{"compound": "TaPd₂Co (001) surface", "space_group": "P4/mmm", "method": "ML-RPBE", "adsorption energy of C by RPBE [eV]": 1.96}
{"compound": "Sr₃Ti₂Cu₃Ge₄ (100) surface", "space_group": "Pnma", "method": "ML-RPBE", "adsorption energy of N by RPBE [eV]": -1.33}
{"compound": "Sc₂Ge₅ (001) surface", "space_group": "I4/mmm", "method": "ML-RPBE", "adsorption energy of C by RPBE [eV]": 2.89}
{"compound": "Rb₁₀Ag₃O₄ (10-14) surface", "space_group": "R-3m", "method": "ML-r²SCAN", "adsorption energy of CH3 by r2SCAN [eV]": 0.30}
{"compound": "Al₄NS₃ (0001) surface", "space_group": "R-3m", "method": "ML-r²SCAN", "adsorption energy of N by r2SCAN [eV]": 2.13}
{"compound": "Hf₅Fe₄In (111) surface", "space_group": "P4/mmm", "method": "ML-RPBE", "adsorption energy of H by RPBE [eV]": -0.84}
{"compound": "IrCuGa₂ (110) surface", "space_group": "Fm-3m", "method": "ML-RPBE", "adsorption energy of H2O by RPBE [eV]": -0.08}
{"compound": "Co₃Ni₅ (100) surface", "space_group": "P2/m", "method": "ML-RPBE", "adsorption energy of H by RPBE [eV]": -0.41}
{"compound": "CuGe₂C₃ (010) surface", "space_group": "Cc", "method": "ML-r²SCAN", "adsorption energy of H by r2SCAN [eV]": -1.04}
{"compound": "PrTaO4", "space_group": "R3", "system": "(10-10) surface", "method": "an ML model of the study of adsorption in HSE06+D4 (starting from r²SCAN's structures)", "adsorption energy of OH by HSE06+D4 [eV]": 1.43}
{"compound": "Ca₃Ni₄Ga₂ (010) surface", "space_group": "C2/m", "method": "ML-RPBE", "adsorption energy of H by RPBE [eV]": -0.68}
{"compound": "Mg₂HfSn (111) surface", "space_group": "Fm-3m", "method": "an ML model of the study of adsorption in HSE06 (starting from r²SCAN's structures)", "adsorption energy of CO by HSE06 [eV]": -2.02}
{"compound": "NaHfZr₂N₄ (021) surface", "space_group": "P2", "method": "ML-r²SCAN", "adsorption energy of F by r2SCAN [eV]": -2.44}
{"compound": "SrPtBi", "space_group": "I41md", "system": "(110) surface", "method": "an ML model of the study of adsorption in HSE06+D4 (starting from r²SCAN's structures)", "adsorption energy of CO by HSE06+D4 [eV]": -1.56}
{"compound": "SnSb₄Se₇ (0001) surface", "space_group": "P-3m1", "method": "ML-RPBE", "adsorption energy of H by RPBE [eV]": 0.98}
{"compound": "TiNiC₂ (10-14) surface", "space_group": "R-3m", "method": "ML-RPBE", "adsorption energy of H by RPBE [eV]": -0.48}
{"compound": "V₆GaAs (100) surface", "space_group": "Pm-3", "method": "ML-r²SCAN", "adsorption energy of H by r2SCAN [eV]": -1.09}
{"compound": "Fe₂Ge₃ (01-12) surface", "space_group": "R-3c", "method": "ML-RPBE", "adsorption energy of H by RPBE [eV]": -0.10}
{"compound": "Hf₂Ta₄PC₅ (100) surface", "space_group": "P2/m", "method": "an ML model of the study of adsorption in HSE06 (starting from r²SCAN's structures)", "adsorption energy of S by HSE06 [eV]": -1.28}
{"compound": "RuSc₂Al₄ (101) surface", "space_group": "I4/mmm", "method": "ML-RPBE", "adsorption energy of OH by RPBE [eV]": -1.50}
{"compound": "LaCoN₂ (001) surface", "space_group": "P4/nmm", "method": "ML-r²SCAN", "adsorption energy of O by r2SCAN [eV]": 0.13}
{"compound": "Li₂Sr₂ZrS₅ (10-3) surface", "space_group": "C2/m", "method": "an ML model of the study of adsorption in HSE06+D4 (starting from r²SCAN's structures)", "adsorption energy of CO by HSE06+D4 [eV]": -0.55}
{"compound": "Zr₄Ru₁₂C₃ (001) surface", "space_group": "P4/mmm", "method": "ML-r²SCAN", "adsorption energy of CH3 by r2SCAN [eV]": -0.07}
{"compound": "CaMgCu2As2", "space_group": "R-3m", "system": "(01-15) surface", "method": "ML-RPBE", "adsorption energy of H by RPBE [eV]": -0.07}
{"compound": "CaNiRh₂C (100) surface", "space_group": "P4/mmm", "method": "ML-r²SCAN", "adsorption energy of S by r2SCAN [eV]": -2.98}
{"compound": "Ac3GeS2", "space_group": "C2/c", "system": "(010) surface", "method": "ML-RPBE", "adsorption energy of N by RPBE [eV]": -0.34}
{"compound": "InCo₄BiS₁₂ (150) surface", "space_group": "C222₁", "method": "ML-BEEF-vdW, on RPBE's structures", "adsorption energy of CO by BEEF-vdW [eV]": -1.02}
{"compound": "La₂ZnBi₄ (102) surface", "space_group": "P-4m2", "method": "ML-RPBE", "adsorption energy of N by RPBE [eV]": 0.33}
{"compound": "Sc₂VAuN (001) surface", "space_group": "P4/mmm", "method": "an ML model of the study of adsorption in HSE06+D4 (starting from r²SCAN's structures)", "adsorption energy of H by HSE06+D4 [eV]": -0.82}
{"compound": "CsBiTe₂ (103) surface", "space_group": "I4/mcm", "method": "an ML model of the study of adsorption in HSE06+D4 (starting from r²SCAN+rVV10's structures)", "adsorption energy of CO by HSE06+D4 [eV]": -0.28}
{"compound": "ScCe₈VN₁₂ (001) surface", "space_group": "Cm", "method": "ML-RPBE", "adsorption energy of S by RPBE [eV]": -1.62}
{"compound": "Fe₃Sn₂S₂ (100) surface", "space_group": "I2₁3", "method": "ML-r²SCAN", "adsorption energy of O by r2SCAN [eV]": 0.21}